A fitted model's guesses for materials that may not exist (not calculations):

SrCaBiN2 (P4/mbm) | ML-DFT-r2SCAN | plasma frequency ω_p 2.95 eV
Ca3MnFe3W2C6 (Cccm) | ML-DFT-r2SCAN | plasma frequency ω_p 1.73 eV
Li2MnBr4 (Pbam) | ML-r2SCAN+rVV10 (remark: without LO-TO splitting) | ω_max(Γ) 297 1/cm
Ru8RhPd3 (P4/mmm) | ML-DFT-r2SCAN | formation energy 0.08 eV/atom
WMoSe4 (P-6m2), F on Se's site | ML-r2SCAN+rVV10 with HSE06 band edges (remark: further charges may be stable) | transition level ε(0/1+) measured from the VBM 0.57 eV
chromium diantimonide (C2/m) | ML-revTPSS | formation energy 0.12 eV/atom
As24Se42S34 glass (at.%) | an ML model of a learned potential | mass density 3.49 g/cm^3
Hf8TiIn2Te21 (R-3m) | ML-DFT-r2SCAN | shear modulus of elasticity 12.7 GPa
Ti3C2Cl2–1L-GaTe interface | ML-r2SCAN+rVV10 with HSE06 band edges (remark: this method failed a lab check) | E_c − E_F at the interface 1.04 eV
Fm-3m LiBr(100) on I-4 Cu2ZnSnSe4(100) | ML-r2SCAN+rVV10 with HSE06 band edges | valence-band edge of LiBr above that of Cu2ZnSnSe4 -1.17 eV
Y3RhIn5 (P-62m) | ML-DFT-r2SCAN | shear modulus of elasticity 48.1 GPa
Mg2CuSe3 (1 3 -3) (Cc) | ML-r2SCAN+rVV10 | surface energy 0.58 J/m^2
Pt2SbSe2 homobilayer | ML-r2SCAN+rVV10 (remark: this method failed a lab check) | work of adhesion 0.568 J/m^2
SrVIn4 (P-6m2) | ML-DFT-r2SCAN | shear modulus of elasticity 29.5 GPa
Sc3Si2Se (P-3m1) | ML-DFT-r2SCAN | plasma frequency ω_p 3.53 eV
rhombohedral GeTe(11-20)/orthorhombic Ca2Ge(100) | ML-r2SCAN+rVV10 (remark: this method failed a lab check) | interfacial work of separation 1.37 J/m^2
As10P7Se83 glass (at.%) | ML-r2SCAN+rVV10 (remark: a learned potential made the glass) | mass density 4.14 g/cm^3
(SiO2)0.83(HfO2)0.17 glass | ML-DFT-r2SCAN (remark: a learned potential made the glass) | static relative permittivity 5.04
Fm-3m AcH2(111) on R-3m Bi2Te2Se(0001) | ML-r2SCAN+rVV10 with HSE06 band edges (remark: this method failed a lab check) | E_c − E_F at the interface -0.86 eV
TiRh2Ir (Amm2) | ML-DFT-r2SCAN | plasma frequency ω_p 5.02 eV
La4SnGe6Pd2 (P-6m2), neutral La monovacancy, La-rich | ML-DFT-r2SCAN | ΔE_f 4.10 eV
RuAl(110)–1L-SnSe interface | ML-r2SCAN+rVV10 with HSE06 band edges (remark: this method failed a lab check) | E_c − E_F at the interface 0.69 eV
hexagonal Zn(0001)/orthorhombic La4O4Se3(100) | ML-r2SCAN+rVV10 (remark: this method failed a lab check) | interfacial work of separation 0.70 J/m^2
CH3N2OCs (Pbca) | ML-r2SCAN+rVV10 | m_e* 0.68 m_0
Fe5B10W10C6 (I41/amd), neutral C monovacancy, C-rich | ML-DFT-r2SCAN | ΔE_f 0.24 eV
MgHgPtO4 (Imma) | ML-DFT-r2SCAN | estimated band gap 1.03 eV
Hg0.5625Mg0.4375Se0.1875Te0.8125–CdSe1−xTex (x = 0.75) heterointerface, pseudomorphic on CdTe(001) | ML-HSE06 + spin-orbit coupling (remark: this method failed a lab check) | valence-band edge of Hg0.5625Mg0.4375Se0.1875Te0.8125 above that of CdSe0.25Te0.75 0.05 eV
rhombohedral NaN3(01-12)/orthorhombic SrZrO3(010) junction | ML-r2SCAN+rVV10 with HSE06 band edges | valence-band edge of NaN3 above that of SrZrO3 0.27 eV
WSi2/AlGaAs2(001) contact | ML-r2SCAN with HSE06 band edges (remark: this method failed a lab check) | E_c − E_F at the interface 0.95 eV
CsFe3W2O11 (P321) | ML-r2SCAN+U | B_0 39.6 GPa
Ir2TaIn (P4/mmm) | ML-DFT-r2SCAN | estimated band gap 0.00 eV
Ca2Rh3Si5 (Ibam), neutral Ca monovacancy, Ca-rich | ML-DFT-r2SCAN | ΔE_f 3.67 eV